Crystal & Theory & Intergranular segregation free energy [eV] \\
\hline
Mo in Co at 800 K & ML-DFT (r2SCAN) & -0.28 \\
Tc-doped Cu at 850 K & ML-DFT (r2SCAN) & -0.29 \\
Tl in Mo at 700 K & ML-DFT (r2SCAN) & -1.34 \\
F-doped Pt at 750 K & ML-DFT (r2SCAN) & -0.60 \\
Sn in W at 750 K & ML-DFT (r2SCAN) & -1.53 \\
I-doped Au at 850 K & ML-DFT (r2SCAN) & -0.65 \\
Se-doped Ni at 400 K & ML-DFT (r2SCAN) & -0.95 \\
Ca-doped Cu at 750 K & ML-DFT (r2SCAN) & -1.34 \\
C in an hcp Co matrix (T = 550 K) & ML-DFT (r2SCAN) & -0.56 \\
Cd-doped Cu at 500 K & ML-DFT (r2SCAN) & -0.51 \\
Ge-doped Cu at 900 K & ML-DFT (r2SCAN) & -0.37 \\
Re in Mo at 800 K & ML-DFT (r2SCAN) & -0.28 \\
Cd-doped Cu at 650 K & ML-DFT (r2SCAN) & -0.50 \\
N in Al at 800 K & ML-DFT (r2SCAN) & -0.32 \\
Y in Mo at 900 K & ML-DFT (r2SCAN) & -1.40 \\
Co-doped Ru at 750 K & ML-DFT (r2SCAN) & -0.33 \\
Y-doped Al at 850 K & ML-DFT (r2SCAN) & -0.90 \\
Au in Ru at 550 K & ML-DFT (r2SCAN) & -0.71 \\
Zn-doped Mo at 550 K & ML-DFT (r2SCAN) & -0.56 \\
Bi-doped Pd at 400 K & ML-DFT (r2SCAN) & -0.46 \\
F-doped Mo at 900 K & ML-DFT (r2SCAN) & -2.62 \\
Au-doped Cu at 800 K & ML-DFT (r2SCAN) & -0.32 \\
Se-doped Cu at 500 K & ML-DFT (r2SCAN) & -0.83 \\
Ca in Ni at 500 K & ML-DFT (r2SCAN) & -1.63 \\